Compound, Method, Remark, Unrelaxed interfacial separation energy per unit area [J m-2]
crystalline Hf on amorphous SiO2, ML-r2SCAN, a learned potential made the glass, 3.34
"GaLu/a-ZrO2, interfacial oxygen 4.5 nm⁻²", ML-r2SCAN, a learned potential made the glass, 4.30
RhW on amorphous HfSiO4, ML-r2SCAN, a learned potential made the glass, 1.23
Au3Co/a-HfO2, ML-r2SCAN, a learned potential made the glass, 0.81
"crystalline ReAl/a-HfO2, interfacial oxygen 7 nm⁻²", ML-r2SCAN, a learned potential made the glass, 3.23
Re3Cr on amorphous SiO2, ML-r2SCAN, a learned potential made the glass, 1.63
crystalline MoNi/a-HfO2, ML-r2SCAN, a learned potential made the glass, 2.63
"crystalline Hf3TiN4/a-ZrO2, interfacial oxygen 7 nm⁻²", ML-r2SCAN, a learned potential made the glass, 5.38
"LaV/a-HfSiO4, interfacial oxygen 4.5 nm⁻²", ML-r2SCAN, a learned potential made the glass, 2.41
AlSb/a-HfO2, ML-r2SCAN, a learned potential made the glass, 1.86
PtRe/a-Al2O3, ML-r2SCAN, a learned potential made the glass, 1.52
Ru3Ni/a-HfO2, ML-r2SCAN, a learned potential made the glass, 2.01
"Pt3Y/a-HfO2, interfacial oxygen 7 nm⁻²", ML-r2SCAN, a learned potential made the glass, 3.50
crystalline Sc3Nb/a-Al2O3, ML-r2SCAN, a learned potential made the glass, 4.58
largely disordered CdPt/a-HfO2, ML-r2SCAN, a learned potential made the glass, 1.41
"ReZn/a-HfO2, interfacial oxygen 2 nm⁻²", ML-r2SCAN, a learned potential made the glass, 2.09